Machine-learning estimates for materials that may not exist.

TaN(110)–1L GaTe interface
functional: ML-r2SCAN+rVV10
Wad (unrelaxed): 1.6 J m⁻²

Cr2Au3Zn4 (C2/m)
functional: ML-r2SCAN
plasma energy ħω_p: 4.0 eV

interface of AlSb with AlP grown on InP(001)
functional: ML-HSE06+SOC
remark: this method failed a lab check
band offset VBM(AlSb) − VBM(AlP): 1.1 eV

non-crystalline Ba29.9Si13.4O56.7
functional: ML-r2SCAN
remark: a learned potential made the glass
static relative permittivity: 14

LiCrF6 (R-3)
functional: ML-r2SCAN+U and HSE06
static dielectric constant ε0: 7

ZnTi4(PO4)6 (R-3), neutral O vacancy, O-rich
functional: ML-r2SCAN
defect formation energy: 4.6 eV

Ta2MoO6 (P-31m)
functional: ML-r2SCAN+U+rVV10
compression modulus: 197 GPa

V2Pd3Pt4 (C2/m)
functional: ML-r2SCAN
E_form: -0.4 eV per atom

Li5Al4Si4O16F (I-4)
functional: ML-r2SCAN
clamped-ion dielectric permittivity ε(∞): 2.3

interface of Cd0.9375Mg0.0625Se0.25Te0.75 with HgCdTe (Hg content 68.75%) grown on CdTe(001)
functional: ML-HSE06+SOC
remark: this method failed a lab check
band offset VBM(Cd0.9375Mg0.0625Se0.25Te0.75) − VBM(Hg0.6875Cd0.3125Te): -0.4 eV

amorphous SiO2/HfO2 with an oxide layer of 75% Ra and 25% Li
functional: ML-r2SCAN
remark: a learned potential made the glass; this method failed a lab check; the HfO2 is largely crystalline
change in threshold voltage: -1.18 V

LiGeGaO4 (I-4), Cl_{O} defect
functional: ML-r2SCAN with HSE06 band edges
remark: further charges may be stable
(+/0) charge transition level above the VBM: 4.4 eV

Ag14GeZn (Imm2)
functional: ML-r2SCAN
plasma energy ħω_p: 6.1 eV

interface of AlAs with In0.625Al0.125Ga0.25As grown on InP(001)
functional: ML-HSE06+SOC
remark: this method failed a lab check
band offset CBM(In0.625Al0.125Ga0.25As) − CBM(AlAs): -0.5 eV

Ba3PuO6 (R-3)
functional: ML-r2SCAN
mh*: 17 mₑ

amorphous Sb23S53Ag24
functional: ML-r2SCAN+rVV10
remark: a learned potential made the glass
per-atom formation energy: -0.1 eV per atom